Ti3GeC2 in P6_3/mmc by ML-DFT (r2SCAN) (remark: without LO-TO splitting) -> top zone-centre optical mode 670 1/cm
WBe3N4 in Pmn2_1 by ML-DD-r2SCANH with spin-orbit coupling -> estimated bandgap 4.69 eV
amorphous (ZrO2)0.96(MgO)0.04 by ML-DFT (r2SCAN) (remark: a learned potential made the glass) -> ε(0) 24.0
C12H8Cl2N2 in P2_1/c by ML-r2SCAN+rVV10 -> average electron effective mass 4.9 m_0
NbAgCs2S4 in Fddd by ML-r2SCAN+rVV10 -> B0 18.5 GPa
HfFeSi3 in I4mm by ML-DFT (r2SCAN) -> plasma energy 3.02 eV
MnNi2Te6 in C2/m, (010)-oriented surface by ML-r2SCAN+rVV10 -> work function 4.98 eV
β-Al1.5In0.5O3/β-Al1.25In0.25Ga0.5O3 on β-Lu0.5Ga1.5O3(010) by an ML model of a dielectric-dependent hybrid + spin-orbit coupling (remark: this method failed a lab check) -> conduction band offset of β-Al1.25In0.25Ga0.5O3 with respect to β-Al1.5In0.5O3 -0.07 eV
MoNi3 on CdTe(110) by ML-DFT (r2SCAN) -> interfacial energy 1.21 J/m^2
amorphous (HfO2)0.6(SrO)0.179(SiO2)0.168(La2O3)0.053 by ML-r2SCAN+rVV10 (remark: a learned potential made the glass) -> tensile modulus 102 GPa
crystalline Pd3Zr/a-HfSiO4 interface by ML-DFT (r2SCAN) (remark: a learned potential made the glass; this method failed a lab check) -> effective metal work function 4.41 eV
MgSrF4 in I4_1/a, (100)-oriented surface by ML-DFT (r2SCAN) -> γ_surf 0.60 J/m^2
amorphous (Ta2O5)0.361(SiO2)0.449(ZnO)0.19 by ML-r2SCAN+rVV10 (remark: a learned potential made the glass) -> tensile modulus 79 GPa
interface between a-La0.7P0.3O1.8 and GaN by ML-r2SCAN with hybrid band edges (remark: a learned potential made the glass; this method failed a lab check) -> conduction band offset of La0.7P0.3O1.8 with respect to GaN 2.68 eV
BiAuSr2O6 in P2_1/c, calculated at 300 K by ML-DFT (r2SCAN) -> κ_lat without phonon-isotope scattering 3.3 W/m-K
LaGeP2 in P21 by ML-hybrid DFT (HSE06) -> estimated bandgap 0.47 eV